Estimated by a model fitted to DFT

surrogate HSE06 gives a C_Si substitution paired with interstitial Be in hafnon, HfSiO4 (remark: shallow levels aren't counted) a +2/0 thermodynamic level (from VBM) of 4.31 eV.
ML-HSE06 gives Hf on B's site next to interstitial Mn in cubic BN (remark: shallow levels aren't counted) a ε(+2/+1) above the valence band maximum of 3.12 eV.
ML-estimated HSE06 predicts that vacancy-mediated As_Si (V_Si partner) [+2] in SiC (3C) has a migration barrier of 6.99 eV.
surrogate HSE06 gives substitutional carbon on the calcium sublattice paired with a vacancy on the calcium site in CaF2 (Fm-3m) a binding energy (Fermi level at mid-gap) of 2.14 eV.
ML-estimated HSE06 predicts that a complex of Sn on the Zn sublattice and the Cu interstitial at nearest-neighbour separation in zinc-blende ZnSe (F-43m) (remark: shallow levels aren't counted) has a transition level above valence band (+1/-1) of 2.33 eV.
estimated r2SCAN gives vacancy-assisted Lu on Ge sites (with V_Ge) in charge state 0 in germanium a rate-limiting migration barrier of 2.13 eV.
ML-estimated HSE06 gives a complex of the Ti-on-Al substitution and As at a site normally held by N at nearest-neighbour separation in wurtzite AlN (remark: shallow levels aren't counted) a E(+3/+2) − E_VBM of 0.22 eV.
estimated HSE06 gives the first-neighbour pair formed by In on the Si sublattice and Na on the Si sublattice in orthorhombic Si2N2O (remark: shallow levels aren't counted) a depth of the 0/-1 level below the CBM of 5.19 eV.